{"compound": "HfO₂ (110) (Fm3̄m)/TlInSe₂ (211) (I4/mcm) heterojunction", "method": "ML-r²SCAN+rVV10 with HSE06 band edges", "valence band offset of HfO₂ with respect to TlInSe₂ [eV]": -2.45}
{"compound": "amorphous Se-Si (8 at.% Si, balance Se)", "method": "ML-r²SCAN+rVV10", "remark": "a learned potential made the glass", "mass density ρm [g/cm3]": 3.99}
{"compound": "Na₆Zn₈Ge₃O₁₇", "space_group": "P6̄2c", "method": "ML-r2SCAN", "G [GPa]": 35.5}
{"compound": "(110)-oriented AgMg₂GaS₄ surface", "space_group": "Pmn2₁", "method": "ML-r2SCAN", "ionization energy [eV]": 6.17}
{"compound": "Sc2Be2C2S", "space_group": "R-3m", "method": "ML-r2SCAN", "direction-averaged phonon thermal conductivity of the isotopically pure crystal at 300 K from the Boltzmann transport equation with r2SCAN [W/m-K]": 24.9}
{"compound": "Ti₂AlC (0001) (P6₃/mmc)/HfO₂ (010) (Pbca) interface", "method": "ML-r²SCAN+rVV10 with HSE06 band edges", "remark": "this method failed a lab check", "n-type barrier height [eV]": 0.98}
{"compound": "(100)-oriented BePtBr₆ surface", "space_group": "Ibam", "method": "ML-r2SCAN", "ionization energy [eV]": 6.87}
{"compound": "Ba₄TlGeSb₃S₇", "space_group": "P2₁/c", "method": "ML-HSE06", "predicted VBM–CBM gap [eV]": 1.56}
{"compound": "In0.3125Al0.6875As0.8125Sb0.1875/Al0.625Ga0.375As0.5625Sb0.4375 on InP(001)", "method": "ML-HSE06 + spin-orbit coupling", "remark": "this method failed a lab check", "conduction band offset of Al₀.₆₂₅Ga₀.₃₇₅As₀.₅₆₂₅Sb₀.₄₃₇₅ with respect to In₀.₃₁₂₅Al₀.₆₈₇₅As₀.₈₁₂₅Sb₀.₁₈₇₅ [eV]": 0.23}
{"compound": "(101̄)-oriented Li₂MgHf₂N₄ surface", "space_group": "P2₁", "method": "ML-r²SCAN+rVV10", "surface formation energy [J/m2]": 1.50}
{"compound": "RbCaRhCl₆", "space_group": "P312", "method": "ML-r²SCAN+rVV10", "G [GPa]": 7.4}
{"compound": "C₁₂H₁₈N₄O", "space_group": "P1̄", "method": "ML-r²SCAN+rVV10", "hole effective mass [m_0]": 9.1}
{"compound": "KInNO₅", "space_group": "P1̄", "method": "ML-r²SCAN+rVV10", "predicted VBM–CBM gap [eV]": 1.59}
{"compound": "CaF2", "space_group": "Fm-3m", "system": "Al on Ca's site", "method": "ML-r²SCAN with HSE06 band edges", "remark": "further charges may be stable", "(0/−) acceptor level above the valence band [eV]": 8.23}
{"compound": "amorphous La49Hf25B26 oxide", "method": "ML-r²SCAN with HSE06's shift", "remark": "a learned potential made the glass; this method failed a lab check", "predicted Tauc bandgap Eg [eV]": 5.64}
{"compound": "ML MoSi₂N₄/Pt₃Sn (111)", "method": "ML-r²SCAN+rVV10 with HSE06 band edges", "remark": "this method failed a lab check", "n-type barrier height [eV]": 0.95}
{"compound": "LaP₂O₂N₃", "space_group": "P2₁/c", "method": "ML-HSE06", "predicted VBM–CBM gap [eV]": 5.10}
{"compound": "Ca₆SnO₈", "space_group": "Fm3̄m", "system": "Pr at the Ca position (Pr_Ca)", "method": "ML-r²SCAN with HSE06 band edges", "remark": "further charges may be stable; 4f levels left out", "(0/−) acceptor level above the valence band [eV]": 4.63}
{"compound": "CaCuSnMg₂", "space_group": "I4̄m2", "method": "ML-r2SCAN", "G [GPa]": 23.1}
{"compound": "Cs₂NiFe(CS)₆", "space_group": "P4₂nm", "method": "ML-r²SCAN and HSE06", "high-frequency dielectric constant": 3.86}
{"compound": "Zr₂IrNi", "space_group": "Pmma", "method": "ML-r2SCAN", "formation enthalpy [eV/atom]": -0.66}
{"compound": "La2ScPt4Zn3", "space_group": "P-4m2", "method": "ML-HSE06", "predicted VBM–CBM gap [eV]": 0.00}
{"compound": "Ca₆N₂Te₃", "space_group": "R3̄c", "system": "T/K = 300", "method": "ML-r2SCAN", "isotopically pure lattice thermal conductivity [W/m-K]": 2.41}
{"compound": "In₁₇Mo₂TcSbO₃₆", "space_group": "P1", "method": "ML-r²SCAN+rVV10", "predicted VBM–CBM gap [eV]": 1.00}
{"compound": "NaSbO3/Ba0.5Pb0.5TiO3 on Ba0.5Sr0.5Hf0.75Ti0.25O3(001)", "method": "an ML model of a dielectric-dependent hybrid + spin-orbit coupling", "remark": "this method failed a lab check", "conduction band offset of Ba₀.₅Pb₀.₅TiO₃ with respect to NaSbO₃ [eV]": 1.21}
{"compound": "SrO₂ (001) (I4/mmm)/CuBSe₂ (103) (I4̄2d) heterojunction, coincidence cell 3", "method": "ML-r²SCAN+rVV10 with HSE06 band edges", "valence band offset of SrO₂ with respect to CuBSe₂ [eV]": -1.21}
{"compound": "(101̄4)-oriented YSi₈O surface", "space_group": "R3̄m", "method": "ML-r²SCAN+U", "surface formation energy [J/m2]": 1.48}
{"compound": "Ir", "space_group": "Fm3̄m", "system": "dilute-limit Al incorporation", "method": "ML-r2SCAN", "dissolution energy from the elemental solute [eV]": -1.69}
{"compound": "Ca₆TeO₅", "space_group": "C2/m", "method": "ML-HSE06", "predicted VBM–CBM gap [eV]": 3.11}
{"compound": "P4/nmm HfSiS(001) on Fm-3m SrF2(111)", "method": "ML-r²SCAN+rVV10", "remark": "this method failed a lab check", "work of separation [J/m2]": 0.41}
{"compound": "In₀.₈₇₅Ga₀.₁₂₅As–Si heterointerface (substrate: GaAs(001))", "method": "ML-HSE06 + spin-orbit coupling", "remark": "this method failed a lab check", "valence band offset of In₀.₈₇₅Ga₀.₁₂₅As with respect to Si [eV]": 0.42}
{"compound": "amorphous S-Ge-Te-Sb (36 at.% Ge, 15 at.% Te and 10 at.% Sb, balance S)", "method": "ML-HSE06", "remark": "a learned potential made the glass", "predicted electronic band gap ignoring tail states [eV]": 1.79}